Calculated results with some random noise added

We ran approximate HSE06 on Ta on Hf's site next to interstitial N in monoclinic HfO2 (remark: Ta_Hf–N_i can rearrange into a lower defect; N_i(-3) can rearrange into a lower defect; the host may rearrange around N_i(-3); N_i can rearrange into a lower defect) and found that its binding energy (attraction positive) for Ta_Hf(-1) + N_i(-3) → Ta_Hf–N_i(-4) is -0.07 eV.